# Predictions of a model fitted to DFT for possibly hypothetical materials (not calculations)

crystal  space group  method  hole effective mass [mₑ]
rhombohedral LiNaGeS3  R3m  ML-DFT-r2SCAN  1.41
cubic IrTlCs2Cl6  Fm-3m  ML-r2SCAN+rVV10  4.1
orthorhombic Mo3TeO8  Cmc2_1  ML-r2SCAN+U  2.64
trigonal LiCsSO4  P31c  ML-DFT-r2SCAN  7.1
C32H32Pa2O2  P-1  ML-r2SCAN+rVV10  13.5
orthorhombic GaMgCsF6  Imma  ML-DFT-r2SCAN  8.8
triclinic Mo5S16  P1  ML-r2SCAN+rVV10  3.5
Cd3TeSe2  Cc  ML-r2SCAN+rVV10  0.68
trigonal Nb2LaCs3O8  P-3m1  ML-DFT-r2SCAN  7.0
Mg6ReO8  Fm-3m  ML-DFT-r2SCAN  4.4
tetragonal ZrBa2Se6  P4_2/nmc  ML-r2SCAN+rVV10  0.70
hexagonal MgOHCl  P6_3mc  ML-r2SCAN+rVV10  2.75
C24H32N8O6S2  P-1  ML-r2SCAN+rVV10  10.5
triclinic VFeYSrO6  P-1  ML-r2SCAN+U  6.8
Tl5I2Br3  C2/m  ML-r2SCAN+rVV10  0.49
monoclinic UAuRbTe3  Cc  ML-r2SCAN+rVV10  2.85